Surrogate-model predictions

estimated r²SCAN+rVV10 predicts that hexagonal ZrB<sub>2</sub>(0001) deposited on α-B<sub>6</sub>O(0001) (remark: this method failed a lab check: work of separation) has a work of separation of 5.03 J/m².

estimated r²SCAN+rVV10 gives cubic GaAs(100) deposited on tetragonal BaTe<sub>2</sub>(101) a work of separation of 0.92 J/m².

estimated r²SCAN+rVV10 gives the BaO-terminated BaTiO<sub>3</sub>(001)/Ni(001) interface (remark: this method failed a lab check: a work of adhesion's change between two substrates) a work of separation of 0.77 J/m².

estimated r²SCAN+rVV10 gives trigonal ZrTe<sub>2</sub>(0001) deposited on tetragonal AgInS<sub>2</sub>(110) (remark: this method failed a lab check: work of separation) a work of separation of 0.24 J/m².

estimated r²SCAN+rVV10 predicts that TiO<sub>2</sub>(100) [P4<sub>2</sub>/mnm] deposited on rhombohedral LiTaO<sub>3</sub>(11-20) has a work of separation of 2.65 J/m².

estimated r²SCAN+rVV10 predicts that tetragonal Ti<sub>3</sub>Ge(110) deposited on SiO<sub>2</sub>(001) [P4<sub>1</sub>2<sub>1</sub>2] (remark: this method failed a lab check: work of separation) has a work of separation of 2.7 J/m².

estimated r²SCAN+rVV10 predicts that Fm-3m InTe(110) on Pm-3m SrTiO3(110) (remark: this method failed a lab check: work of separation) has a work of separation of 0.51 J/m².

estimated r²SCAN+rVV10 predicts that tetragonal Ta<sub>3</sub>B<sub>2</sub>(100) deposited on fcc Th(100) has a work of separation of 3.24 J/m².

estimated r²SCAN+rVV10 predicts that rhombohedral Ni<sub>3</sub>Se<sub>2</sub>(01-12) deposited on orthorhombic Cu<sub>2</sub>SnTe<sub>3</sub>(010) has a work of separation of 1.35 J/m².

estimated r²SCAN+rVV10 predicts that cubic ScPd<sub>3</sub>(110) deposited on fluorite-type HgF<sub>2</sub>(100) (remark: this method failed a lab check: work of separation) has a work of separation of 3.97 J/m².

estimated r²SCAN+rVV10 gives cubic Mg<sub>3</sub>NF<sub>3</sub>(100) deposited on hexagonal GaS(0001) a work of separation of 0.42 J/m².

estimated r²SCAN+rVV10 predicts that tetragonal PbTiO<sub>3</sub>(100) deposited on rhombohedral Sr<sub>2</sub>NBr(0001) has a work of separation of 0.29 J/m².

estimated r²SCAN+rVV10 predicts that Al(001) on Si2N2O(010) (sinoite structure) (remark: this method failed its lab check) has a work of separation of 1.76 J/m².

estimated r²SCAN+rVV10 gives P42/m La2Pd2O5(110) on P63/mmc WS2(0001) a work of separation of 0.58 J/m².

estimated r²SCAN+rVV10 gives orthorhombic Rh<sub>2</sub>S<sub>3</sub>(010) deposited on cubic BaF<sub>2</sub>(110) a work of separation of 0.4 J/m².

estimated r²SCAN+rVV10 gives hexagonal SrPd<sub>5</sub>(11-21) deposited on orthorhombic Cu<sub>3</sub>Ge(100) a work of separation of 2.94 J/m².